Zn₂NiO₃ in Cc, No. 9 by ML-r2SCAN (remark: without LO-TO splitting) => top optical phonon 557 cm⁻¹
Sc2O2(O2) in C2/m by ML-HSE06 => electronic permittivity 3.99
ReZnBr₆ in R3̄, No. 148 by ML-r2SCAN => energy of formation -0.62 eV per atom
Hf₄Lu₂O₁₁ in C2/c, No. 15, v(O) center by ML-DD-RSH-CAM (remark: further charges may be stable) => transition level above valence band (+1/0) 5.03 eV
O-terminated diamond(001)/ZrMo₂ interface by ML-r2SCAN => interface energy -4.32 J/m²
V₄Ru₄La₅O₆ in Ibam, No. 72 by ML-r2SCAN => shear modulus 61 GPa
Cu₁₉Pt₆Pd₇ in R3̄m, No. 166 by ML-r2SCAN => shear modulus 59 GPa
FeV3O9 in P21 by ML-r2SCAN => electronic permittivity 4.48